Se6H4KClO3 (space group P21/c) | ML-r2SCAN+rVV10 | effective mass (holes) 4.2 m₀
lithium magnesium tin sulfide (Li2MgSnS4) (space group Pc) | ML-DD-r2SCANH with spin-orbit coupling | estimated electronic band gap 4.60 eV
amorphous Si0.86Al0.14O1.07N0.57 | ML-DFT (r2SCAN) (remark: a learned potential made the glass) | formation energy E_f -2.18 eV per atom
tantalum tungsten selenide (Ta2WSe6) (space group C2/m), (20-1) slab | ML-r2SCAN+rVV10 | surface energy per unit area 0.18 J/m²
Al(111) on Ti-ended Ti2SnC(0001) (211 MAX structure) | ML-r2SCAN+rVV10 (remark: this method failed a lab check) | work of separation W_sep 3.79 J/m²
Cs2B3OP3 (space group P321), V_P^{0} center, P-rich | ML-DFT (r2SCAN) | defect formation enthalpy ΔH_f 4.48 eV
MgCdS2 (space group P1) | ML-r2SCAN and r2SCAN+rVV10 | ε(0) 7.5
C2H7GaO8S (space group P-1), (011) slab, from the bulk band edges | ML-hybrid DFT (HSE06) | ionization potential 8.61 eV
barium lanthanum silver selenide (BaLaAgSe3) (space group Pnma), (101) slab, from the bulk band edges | ML-r2SCAN+rVV10 | ionization potential 5.73 eV
MnPd14Bi (space group P4/mmm) | ML-r2SCAN, from the Fermi surface | directionally averaged Drude plasma energy 3.84 eV
CeIrGeO (space group P4/nmm) | ML-DFT (r2SCAN) | rigidity modulus 55 GPa
CaSnO3/BiSc0.75Al0.25O3, strained to SrHf0.25Ti0.75O3 (001) | an ML model of a dielectric-dependent hybrid + spin-orbit coupling (remark: this method failed a lab check) | valence band offset E_v(CaSnO3) − E_v(BiAl0.25Sc0.75O3) -1.72 eV
Y6RhSe5 (space group C2/m) | ML-DFT (r2SCAN) | room-temperature resistivity 128 μΩ cm
intermetallic Pd4AgGa (space group C2/m) | ML-DFT (r2SCAN) | bulk modulus K 157 GPa
In0.8125Al0.125Ga0.0625As/AlP0.75As0.25, strained to GaAs (110) | ML-HSE06 + spin-orbit coupling (remark: this method failed a lab check) | valence band offset E_v(In0.8125Al0.125Ga0.0625As) − E_v(AlAs0.25P0.75) 1.07 eV
LaScO3/Sr0.5Pb0.5Sn0.5Ti0.5O3, strained to KTaO3 (001) | an ML model of a dielectric-dependent hybrid + spin-orbit coupling (remark: this method failed a lab check) | valence band offset E_v(LaScO3) − E_v(Sr0.5Pb0.5Sn0.5Ti0.5O3) -0.74 eV
LaY0.5Ga0.5O3/LaSc0.75Al0.25O3, strained to La0.5Y0.5ScO3 (001) | an ML model of a dielectric-dependent hybrid + spin-orbit coupling (remark: this method failed a lab check) | valence band offset E_v(LaGa0.5Y0.5O3) − E_v(LaAl0.25Sc0.75O3) -0.10 eV
rubidium indium iodide (RbIn3I6) (space group P21/c) | ML-r2SCAN+rVV10 | estimated electronic band gap 2.00 eV
SrSnO3/Ag0.5K0.5NbO3, strained to BaTiO3 (001) | an ML model of a dielectric-dependent hybrid + spin-orbit coupling (remark: this method failed a lab check) | conduction band offset E_c(K0.5Ag0.5NbO3) − E_c(SrSnO3) -0.81 eV
amorphous ZnO–Al2O3 (89.5 mol% ZnO, 10.5 mol% Al2O3) | ML-r2SCAN+rVV10 (remark: a learned potential made the glass) | mass density 4.96 g/cm^3
β-Ga0.5Al1.5O3/β-In0.25Al0.75GaO3, strained to β-Ga2O3 (010) | an ML model of a dielectric-dependent hybrid + spin-orbit coupling (remark: this method failed a lab check) | valence band offset E_v(β-Al1.5Ga0.5O3) − E_v(β-Al0.75In0.25GaO3) -0.14 eV
Pnnm InS(100) with a Pa-3 RuSe2(100) overlayer | ML-r2SCAN+rVV10 with HSE06 band edges | valence band offset E_v(RuSe2) − E_v(InS) 0.59 eV
ordered Mg0.5Zn0.5InCuTe3 (space group P1), temperature: 300 | ML-DFT (r2SCAN) | isotopically pure average lattice thermal conductivity at 300 K (r2SCAN, BTE) 6.2 W/m-K
BeZnGe2N4 (space group Pc), (100) slab | ML-r2SCAN+rVV10 | ionization potential 5.66 eV